Output of a DFT surrogate for real and hypothetical materials (not calculations).

[ML-r2SCAN+rVV10] NaAgMnTe2 (P3m1): hole effective mass = 0.6 m₀
[ML-r2SCAN+rVV10] ordered K2HfZn0.5Cd0.5Te2S2 (I-42m): hole effective mass = 0.9 m₀
[ML-r2SCAN+rVV10] RbLi4Ge3Br10Cl (P6_322): hole effective mass = 1.4 m₀
[ML-r2SCAN+rVV10] C3H5N3O2 (Pna2_1): hole effective mass = 7 m₀
[ML-r2SCAN+rVV10, without spin-orbit coupling, averaged at 300 K] Sr2PrGaTe5 (Cmc2_1): average hole effective mass = 0.7 m₀
[ML-r2SCAN] NaK3Fe4Te2O12 (C2/m): hole effective mass = 7 m₀
[ML-r2SCAN+rVV10] Rb2NbBr2Cl4 (I4/mmm): hole effective mass = 5 m₀
[ML-r2SCAN] InGeNbO6 (P4_2nm): hole effective mass = 1.8 m₀
[ML-r2SCAN+rVV10] Rb2Ba3Cu2P2S10 (C2/m): hole effective mass = 2.6 m₀
[ML-r2SCAN] Cs2PbTa2O7 (I4/mmm): hole effective mass = 1.8 m₀
[ML-r2SCAN] NaZr2(PO4)3 (P21/c): hole effective mass = 7 m₀
[ML-r2SCAN+rVV10] CsYMnSe3 (Cmcm): hole effective mass = 3.1 m₀
[ML-r2SCAN] NaLa3SiO7 (P6_3): hole effective mass = 4 m₀
[ML-r2SCAN+U] VCrFe3Si5O18 (C2/c): hole effective mass = 19 m₀
[ML-r2SCAN+U] Zr3PbO7 (P2_1/m): hole effective mass = 2.2 m₀
[ML-r2SCAN] Zn2TeO5 (Pna2_1): hole effective mass = 5 m₀
[ML-r2SCAN+rVV10] alpha-dibismuth trimolybdenum dodecaoxide: hole effective mass = 2.1 m₀
[ML-r2SCAN+U, averaged at 300 K] Rb2NaMnO4 (P2_1/m): average hole effective mass = 8 m₀
[ML-r2SCAN+rVV10] Li2WSiN4 (I-42m): hole effective mass = 1.3 m₀
[ML-r2SCAN] Mg10Mn3O16 (C2/m): hole effective mass = 7 m₀
[ML-r2SCAN] CuY2InSe4 (Cmcm): hole effective mass = 0.6 m₀
[ML-r2SCAN+rVV10] K2In2GeSe6 (Cc): hole effective mass = 1.7 m₀
[ML-r2SCAN+rVV10] TlBaPSe4 (P2_1/m): hole effective mass = 0.9 m₀
[ML-r2SCAN+U] NiCoSnBr6 (P312): hole effective mass = 1.1 m₀
[ML-r2SCAN] K3Cr3NpS8 (R-3m): hole effective mass = 7 m₀
[ML-r2SCAN+rVV10] PtIn2Se4 (I4/m): hole effective mass = 1.3 m₀
[ML-r2SCAN] Na2PaSbO6 (R-3): hole effective mass = 2.2 m₀
[ML-r2SCAN+rVV10] C12H10Cl3P (C2/c): hole effective mass = 7 m₀
[ML-r2SCAN+rVV10] Ge12H8CoN4 (C2/c): hole effective mass = 1.6 m₀
[ML-r2SCAN+rVV10] Gd(SH)S (P2_1/m): hole effective mass = 0.8 m₀
[ML-r2SCAN] Zr3N4 (P2/m): hole effective mass = 0.8 m₀
[ML-r2SCAN] BaGeRuO6 (P312): hole effective mass = 5 m₀